{"compound": "MnAlSn", "space_group": "F-43m", "method": "ML-r2SCAN", "interband ε_2 at 0.75 eV": 29}
{"compound": "SrSnS2F", "space_group": "P4/nmm", "method": "ML-r2SCAN", "interband ε_2 at 0.75 eV": 0.8}
{"compound": "Zr3RhPt2ZnGa2", "space_group": "Amm2", "method": "ML-r2SCAN", "interband ε_2 at 0.75 eV": 31}
{"compound": "Rh2Pd2Pt", "space_group": "Cmcm", "method": "ML-r2SCAN", "interband ε_2 at 0.75 eV": 117}
{"compound": "Mg3Pt4Al4", "space_group": "Immm", "method": "ML-r2SCAN", "interband ε_2 at 0.75 eV": 68}
{"compound": "Tl2CuCoF6", "space_group": "P4/mmm", "method": "ML-r²SCAN+U", "interband ε_2 at 0.75 eV": 1.4}
{"compound": "Y6Zr3Se13", "space_group": "Im-3m", "method": "ML-r2SCAN", "interband ε_2 at 0.75 eV": 8}
{"compound": "Zn2Ni5Sn3", "space_group": "P3m1", "method": "ML-r2SCAN", "interband ε_2 at 0.75 eV": 29}
{"compound": "Sr2Ti6Co3Ag5Sn8", "space_group": "P4/mmm", "method": "ML-r2SCAN", "interband ε_2 at 0.75 eV": 29}
{"compound": "YHfScFe", "space_group": "Pnma", "method": "ML-r2SCAN", "interband ε_2 at 0.75 eV": 41}
{"compound": "Cu2CrGe2", "space_group": "P4/mbm", "method": "ML-r2SCAN", "interband ε_2 at 0.75 eV": 44}
{"compound": "Ga3GePt8", "space_group": "P-62m", "method": "ML-r2SCAN", "interband ε_2 at 0.75 eV": 30}
{"compound": "Nb3Y2C", "space_group": "P4_132", "method": "ML-r2SCAN", "interband ε_2 at 0.75 eV": 56}
{"compound": "WPtGe", "space_group": "P6_3/mmc", "method": "ML-r2SCAN", "interband ε_2 at 0.75 eV": 39}
{"compound": "Ba2NiPd3Sn4", "space_group": "P-4m2", "method": "ML-r2SCAN", "interband ε_2 at 0.75 eV": 42}
{"compound": "CaGe2", "space_group": "R-3m", "method": "ML-r2SCAN", "interband ε_2 at 0.75 eV": 1.0}
{"compound": "Y2RhIrIn4", "space_group": "Amm2", "method": "ML-r2SCAN", "interband ε_2 at 0.75 eV": 33}
{"compound": "BaLa4Ti4Zn2", "space_group": "C2/m", "method": "ML-r2SCAN", "interband ε_2 at 0.75 eV": 57}
{"compound": "ordered NbTe0.8S1.2", "space_group": "Fd-3m", "method": "ML-r²SCAN+rVV10", "interband ε_2 at 0.75 eV": 18}
{"compound": "Cu2HfGe", "space_group": "P63/mmc", "method": "ML-r2SCAN", "interband ε_2 at 0.75 eV": 23}
{"compound": "Zr4GeTePN", "space_group": "Cmc2_1", "method": "ML-r2SCAN", "interband ε_2 at 0.75 eV": 36}
{"compound": "Sr6ZnIn5", "space_group": "Cmmm", "method": "ML-r2SCAN", "interband ε_2 at 0.75 eV": 22}
{"compound": "Zn4Rh3", "space_group": "R-3m", "method": "ML-r2SCAN", "interband ε_2 at 0.75 eV": 32}
{"compound": "TiSnSb", "space_group": "Fddd", "method": "ML-r2SCAN", "interband ε_2 at 0.75 eV": 40}
{"compound": "Ba2MgAu3As4", "space_group": "P-4m2", "method": "ML-r2SCAN", "interband ε_2 at 0.75 eV": 12}
{"compound": "Hf2PdSi2", "space_group": "P4/mbm", "method": "ML-r2SCAN", "interband ε_2 at 0.75 eV": 31}
{"compound": "Ge2Pd3TaSb4", "space_group": "P-4m2", "method": "ML-r²SCAN+rVV10", "interband ε_2 at 0.75 eV": 39}
{"compound": "Zr4SiC2Au", "space_group": "P-6m2", "method": "ML-r2SCAN", "interband ε_2 at 0.75 eV": 44}
{"compound": "Sr2Zr", "space_group": "R-3m", "method": "ML-r2SCAN", "interband ε_2 at 0.75 eV": 37}
{"compound": "ThPdSn", "space_group": "P-62m", "method": "ML-r2SCAN", "interband ε_2 at 0.75 eV": 29}
{"compound": "NbPdAl", "space_group": "P6_3/mmc", "method": "ML-r2SCAN", "interband ε_2 at 0.75 eV": 39}
{"compound": "ThMg2ZrSc2Zn4", "space_group": "Cmmm", "method": "ML-r2SCAN", "interband ε_2 at 0.75 eV": 45}